Formula, Space group, Theory, Remark, Highest zone-center phonon [cm⁻¹]
Sr4Ca6Ag5F25, Cm, ML-r²SCAN0, without LO-TO splitting, 439
Ni₂HfS₃, "Cc, no. 9", ML-r²SCAN+U, without LO-TO splitting, 384
Li₂CS₃, "C2/c, no. 15", ML-r²SCAN, without LO-TO splitting, 971
Al4Fe2O3F9, Amm2, ML-r²SCAN+U, without LO-TO splitting, 781
Ti₂MoSe₂S₄, "P6̄m2, no. 187", ML-r²SCAN+rVV10, without LO-TO splitting, 419
Mn₃Se₂S, "R3̄m, no. 166", ML-r²SCAN+rVV10, without LO-TO splitting, 270
CaMo₂O₇, "P2₁/c, no. 14", ML-HSE06, without LO-TO splitting, 1017
Ba2Sr2Ni2MoWO12, P-421m, ML-r²SCAN+U, without LO-TO splitting, 841